Compound, Symmetry, Case, Functional, Remark, Result
PdTe2 contact to 1L-WSi2N4, -, -, ML-r2SCAN+rVV10 with HSE06 band edges, this method failed a lab check, electron barrier 1.7 eV
FrMnCl3, C2/m, -, ML-r2SCAN+U+rVV10, -, mean electron effective mass 2.5 m_e
Gd2SiO5, C2/c, (20-1)-oriented surface, ML-r2SCAN+rVV10, -, surface energy 1.2 J/m2
Y6PtTe5, C2/m, (010)-oriented surface, ML-r2SCAN, -, work function 3.1 eV
Zn2B2O5, P-1, F atom occupying an O lattice site, ML-r2SCAN with HSE06 band edges, further charges may be stable, transition level above valence band (+1/0) 4.6 eV
Al3Hg, Pnn2, -, ML-r2SCAN, -, phonon-limited resistivity at 300 K 7 μΩ cm
Pt5Ir2Co, P4/mmm, (101)-oriented surface, ML-r2SCAN, -, surface energy 2.2 J/m2
Ac2Si3Ni9Ge2, P4/mmm, "Si–Ni exchange defect, charge: 0", ML-r2SCAN, -, energy to exchange two nearby atoms 1.2 eV
Y2CaCoSe6, P21/c, -, ML-r2SCAN+U, -, hole mass 1.3 m_e
SrHf3Bi12Pd13, R3m, -, "ML-r2SCAN, from the Fermi surface", -, mean plasma frequency 3.0 eV
BiFeO3(11-20) [R3c] grown on GeSe(100) [Pnma], -, -, ML-r2SCAN+rVV10, this method failed a lab check, work of separation 0.7 J/m²
SmNbO4, I41/a, "Sm vacancy defect, at the allowed chemical potentials that minimize its formation energy", ML-r2SCAN with HSE06 band edges, further charges may be stable, formation energy with Fermi level in mid gap 1.9 eV
Ta2W3Si10, C2/m, (001)-oriented surface, ML-r2SCAN, -, surface energy 2.3 J/m2
Y3Pd2Pt7, Pbca, -, ML-r2SCAN, -, shear modulus 65 GPa
amorphous (Al2O3)0.82(La2O3)0.18, -, -, ML-r2SCAN+rVV10, a learned potential made the glass, density 3.9 g/cm³
a-SiO2/a-HfO2 interface with PaO_x interlayer, -, -, ML-r2SCAN, a learned potential made the glass; this method failed a lab check; the HfO2 is largely crystalline, threshold shift -0.21 V
Hf2TiGaO, Cmcm, (130)-oriented surface, an ML model of the study of adsorption in HSE06+D4 (starting from r2SCAN's structures), -, adsorption energy of H by HSE06+D4 -1.4 eV
HfTi2O6, C2/c, (111)-oriented surface, ML-r2SCAN, -, surface energy 1.0 J/m2
TiAg, P4/mmm, (101) surface, an ML model of the study of adsorption in HSE06 (starting from r2SCAN's structures), -, adsorption energy of CO by HSE06 -2.4 eV
"interface of Al0.125Ga0.875As0.5625Sb0.4375 with In0.25Al0.5625Ga0.1875As0.5Sb0.5, strained to InAs (001)", -, -, ML-HSE06 with spin–orbit coupling, this method failed a lab check, hole barrier from the first layer into the second 0.3 eV
Co2Si, P-3m1, "Co–Si exchange defect, charge: 0", ML-r2SCAN, -, energy to exchange two nearby atoms 1.5 eV
Ba2Pt, Fm-3m, "neutral Pt vacancy defect, platinum chemical potential at its upper limit", ML-r2SCAN, -, formation energy 2.1 eV
Cr2ZnB2, P21/m, -, ML-PBEsol, -, bulk modulus 229 GPa
TiRhGa, P-3m1, -, ML-r2SCAN, -, plasma frequency 2.1 eV